# ML-estimated energy of formation of Ag$_{0.93}$Na$_{0.07}$O$_3$Pa: -2.67 eV/atom